{"compound": "K2O2S", "space_group": "Cmc2_1, orthorhombic", "method": "ML-DFT-r2SCAN", "r2SCAN electronic dielectric constant": 2.6}
{"compound": "Cu2(AsO4)K", "space_group": "Imma", "method": "ML-r2SCAN and HSE06", "ε_∞": 3.2}
{"compound": "AsFe2NpO7", "space_group": "C2/c, monoclinic", "method": "ML-DFT-HSE06", "ε_∞": 4.4}
{"compound": "In4Ti3O12", "space_group": "R-3", "method": "ML-DFT-r2SCAN", "ε_∞": 5.5}
{"compound": "CaMoO6SrV", "space_group": "Cmmm, orthorhombic", "method": "ML-r2SCAN+U and PBEsol+U", "ε_∞": 11}
{"compound": "mercury gold fluoride HgAu2F8", "space_group": "P2_1/c, monoclinic", "method": "ML-r2SCAN and HSE06", "ε_∞": 2.8}
{"compound": "Li3OI", "space_group": "Pm-3m", "method": "ML-DFT-r2SCAN", "r2SCAN electronic dielectric constant": 3.8}
{"compound": "Ag2CdZn3Al2S8", "space_group": "C2", "method": "ML-DFT-HSE06", "ε_∞": 5.1}
{"compound": "GdEr2In3O9", "space_group": "P63cm", "method": "ML-DFT-HSE06", "ε_∞": 3.9}
{"compound": "FeZrN3", "space_group": "C2/c", "method": "ML-r2SCAN+U and HSE06", "ε_∞": 12}
{"compound": "BrFGe", "space_group": "P2_12_12_1, orthorhombic", "method": "ML-DFT-r2SCAN", "r2SCAN electronic dielectric constant": 3.8}
{"compound": "mercury iridium fluoride HgIrF6", "space_group": "R-3, rhombohedral", "method": "ML-DFT-HSE06", "ε_∞": 2.9}